# Machine-learning estimates for possibly hypothetical materials (not first-principles results)

K0.5Na0.5Ta0.75Nb0.25O3/KNbO3 interface, strained to LaAl0.75Sc0.25O3 (001)
functional: an ML model of a dielectric-dependent hybrid + spin-orbit coupling
remark: this method failed a lab check
CBO (KNbO3 relative to K0.5Na0.5Ta0.75Nb0.25O3): -0.60 eV

β-Al0.75In0.5Ga0.75O3/β-Ga2O3 on β-AlGaO3(001)
functional: an ML model of a dielectric-dependent hybrid + spin-orbit coupling
remark: this method failed a lab check
CBO (β-Ga2O3 relative to β-Al0.75In0.5Ga0.75O3): 0.05 eV

β-(Al0.375Ga0.625)2O3/β-Al1.5In0.25Ga0.25O3 interface, strained to β-Al0.25Ga1.75O3 (010)
functional: an ML model of a dielectric-dependent hybrid + spin-orbit coupling
remark: this method failed a lab check
CBO (β-Al1.5In0.25Ga0.25O3 relative to β-Al0.75Ga1.25O3): 0.18 eV

β-In0.25Ga1.75O3/β-Al0.75Ga1.25O3 on β-In0.25Ga1.75O3(010)
functional: an ML model of a dielectric-dependent hybrid + spin-orbit coupling
remark: this method failed a lab check
CBO (β-Al0.75Ga1.25O3 relative to β-In0.25Ga1.75O3): 0.91 eV

β-Al0.5In0.25Ga1.25O3/β-(In0.25Ga0.75)2O3 interface, strained to β-Ga2O3 (010)
functional: an ML model of a dielectric-dependent hybrid + spin-orbit coupling
remark: this method failed a lab check
CBO (β-In0.5Ga1.5O3 relative to β-Al0.5In0.25Ga1.25O3): -0.72 eV

β-(Al0.625Ga0.375)2O3/β-(Al0.25Ga0.75)2O3 interface, strained to β-AlGaO3 (010)
functional: an ML model of a dielectric-dependent hybrid + spin-orbit coupling
remark: this method failed a lab check
CBO (β-Al0.5Ga1.5O3 relative to β-Al1.25Ga0.75O3): -0.86 eV

β-Al0.25In0.25Ga1.5O3/β-Al1.5Ga0.5O3 on β-Al1.25In0.25Ga0.5O3(−201)
functional: an ML model of a dielectric-dependent hybrid + spin-orbit coupling
remark: this method failed a lab check
CBO (β-Al1.5Ga0.5O3 relative to β-Al0.25In0.25Ga1.5O3): 1.14 eV

β-AlGaO3/β-Al0.5In0.25Ga1.25O3 on β-Al1.5In0.25Ga0.25O3(001)
functional: an ML model of a dielectric-dependent hybrid + spin-orbit coupling
remark: this method failed a lab check
CBO (β-Al0.5In0.25Ga1.25O3 relative to β-AlGaO3): -0.79 eV

Ba0.5Sr0.5ZrO3/PbTiO3 on SrSnO3(001)
functional: an ML model of a dielectric-dependent hybrid + spin-orbit coupling
remark: this method failed a lab check
CBO (PbTiO3 relative to Ba0.5Sr0.5ZrO3): -1.68 eV

Sr0.5Pb0.5SnO3/PbHf0.5Sn0.5O3 interface, strained to PrScO3 (001)
functional: an ML model of a dielectric-dependent hybrid + spin-orbit coupling
remark: this method failed a lab check
CBO (PbHf0.5Sn0.5O3 relative to Sr0.5Pb0.5SnO3): 0.16 eV

Sr0.5Pb0.5Ti0.75Ge0.25O3/LaAlO3 interface, strained to KNbO3 (001)
functional: an ML model of a dielectric-dependent hybrid + spin-orbit coupling
remark: this method failed a lab check
CBO (LaAlO3 relative to Sr0.5Pb0.5Ti0.75Ge0.25O3): 1.65 eV

LaGa0.75Sc0.25O3/AgNbO3 interface, strained to SrTiO3 (001)
functional: an ML model of a dielectric-dependent hybrid + spin-orbit coupling
remark: this method failed a lab check
CBO (AgNbO3 relative to LaGa0.75Sc0.25O3): -3.44 eV

BaHf0.75Ti0.25O3/LaLu0.75Y0.25O3 interface, strained to KTa0.5Nb0.5O3 (001)
functional: an ML model of a dielectric-dependent hybrid + spin-orbit coupling
remark: this method failed a lab check
CBO (LaLu0.75Y0.25O3 relative to BaHf0.75Ti0.25O3): 2.73 eV

PbHfO3/Ba0.5Ca0.5Zr0.25Hf0.75O3 interface, strained to KNbO3 (001)
functional: an ML model of a dielectric-dependent hybrid + spin-orbit coupling
remark: this method failed a lab check
CBO (Ba0.5Ca0.5Zr0.25Hf0.75O3 relative to PbHfO3): 1.70 eV

β-Al1.25In0.25Ga0.5O3/β-(Al0.25Ga0.75)2O3 interface, strained to β-Al0.25Ga1.75O3 (001)
functional: an ML model of a dielectric-dependent hybrid + spin-orbit coupling
remark: this method failed a lab check
CBO (β-Al0.5Ga1.5O3 relative to β-Al1.25In0.25Ga0.5O3): -0.27 eV

SrTiO3/LaGa0.5Sc0.5O3 on KTa0.5Nb0.5O3(001)
functional: an ML model of a dielectric-dependent hybrid + spin-orbit coupling
remark: this method failed a lab check
CBO (LaGa0.5Sc0.5O3 relative to SrTiO3): 2.87 eV

β-(In0.125Ga0.875)2O3/β-(Al0.375Ga0.625)2O3 interface, strained to β-Al1.25In0.25Ga0.5O3 (010)
functional: an ML model of a dielectric-dependent hybrid + spin-orbit coupling
remark: this method failed a lab check
CBO (β-Al0.75Ga1.25O3 relative to β-In0.25Ga1.75O3): 1.08 eV

NaSbO3/CaHf0.5Sn0.5O3 on Sr0.5Ca0.5SnO3(001)
functional: an ML model of a dielectric-dependent hybrid + spin-orbit coupling
remark: this method failed a lab check
CBO (CaHf0.5Sn0.5O3 relative to NaSbO3): 3.71 eV

BaHf0.5Ge0.5O3/BiYO3 interface, strained to PbHf0.75Sn0.25O3 (001)
functional: an ML model of a dielectric-dependent hybrid + spin-orbit coupling
remark: this method failed a lab check
CBO (BiYO3 relative to BaHf0.5Ge0.5O3): -1.14 eV

LaScO3/YGa0.25Lu0.75O3 interface, strained to LaScO3 (001)
functional: an ML model of a dielectric-dependent hybrid + spin-orbit coupling
remark: this method failed a lab check
CBO (YGa0.25Lu0.75O3 relative to LaScO3): -0.01 eV

La0.5Bi0.5Al0.25Sc0.75O3/KTaO3 interface, strained to NaNbO3 (001)
functional: an ML model of a dielectric-dependent hybrid + spin-orbit coupling
remark: this method failed a lab check
CBO (KTaO3 relative to La0.5Bi0.5Al0.25Sc0.75O3): -0.98 eV

β-Al1.5In0.25Ga0.25O3/β-Al0.75Ga1.25O3 on β-AlGaO3(−201)
functional: an ML model of a dielectric-dependent hybrid + spin-orbit coupling
remark: this method failed a lab check
CBO (β-Al0.75Ga1.25O3 relative to β-Al1.5In0.25Ga0.25O3): -0.38 eV

β-Al0.25In0.25Ga1.5O3/β-(Al0.625Ga0.375)2O3 interface, strained to β-Al0.5Ga1.5O3 (001)
functional: an ML model of a dielectric-dependent hybrid + spin-orbit coupling
remark: this method failed a lab check
CBO (β-Al1.25Ga0.75O3 relative to β-Al0.25In0.25Ga1.5O3): 1.15 eV

AgSbO3/LaSc0.75Y0.25O3 interface, strained to Ba0.5Sr0.5TiO3 (001)
functional: an ML model of a dielectric-dependent hybrid + spin-orbit coupling
remark: this method failed a lab check
CBO (LaSc0.75Y0.25O3 relative to AgSbO3): 3.95 eV

β-Al1.5In0.25Ga0.25O3/β-(Al0.625Ga0.375)2O3 interface, strained to β-Ga2O3 (001)
functional: an ML model of a dielectric-dependent hybrid + spin-orbit coupling
remark: this method failed a lab check
CBO (β-Al1.25Ga0.75O3 relative to β-Al1.5In0.25Ga0.25O3): 0.22 eV

β-AlIn0.5Ga0.5O3/β-(Al0.375Ga0.625)2O3 interface, strained to β-Al1.5In0.25Ga0.25O3 (001)
functional: an ML model of a dielectric-dependent hybrid + spin-orbit coupling
remark: this method failed a lab check
CBO (β-Al0.75Ga1.25O3 relative to β-AlIn0.5Ga0.5O3): 0.60 eV

Ba0.5Ca0.5Hf0.25Sn0.75O3/LaScO3 interface, strained to SrTiO3 (001)
functional: an ML model of a dielectric-dependent hybrid + spin-orbit coupling
remark: this method failed a lab check
CBO (LaScO3 relative to Ba0.5Ca0.5Hf0.25Sn0.75O3): 1.64 eV

β-AlGaO3/β-AlIn0.25Ga0.75O3 interface, strained to β-Al1.25In0.25Ga0.5O3 (001)
functional: an ML model of a dielectric-dependent hybrid + spin-orbit coupling
remark: this method failed a lab check
CBO (β-AlIn0.25Ga0.75O3 relative to β-AlGaO3): -0.42 eV

SrZr0.75Hf0.25O3/KTaO3 interface, strained to SrTiO3 (001)
functional: an ML model of a dielectric-dependent hybrid + spin-orbit coupling
remark: this method failed a lab check
CBO (KTaO3 relative to SrZr0.75Hf0.25O3): -2.03 eV

Ca0.5Pb0.5TiO3/KTa0.75Nb0.25O3 interface, strained to LaScO3 (001)
functional: an ML model of a dielectric-dependent hybrid + spin-orbit coupling
remark: this method failed a lab check
CBO (KTa0.75Nb0.25O3 relative to Ca0.5Pb0.5TiO3): -0.08 eV

Na0.5Ag0.5TaO3/YScO3 interface, strained to Sr0.5Pb0.5SnO3 (001)
functional: an ML model of a dielectric-dependent hybrid + spin-orbit coupling
remark: this method failed a lab check
CBO (YScO3 relative to Na0.5Ag0.5TaO3): 2.56 eV

PbHfO3/LaYO3 interface, strained to AgNbO3 (001)
functional: an ML model of a dielectric-dependent hybrid + spin-orbit coupling
remark: this method failed a lab check
CBO (LaYO3 relative to PbHfO3): 3.04 eV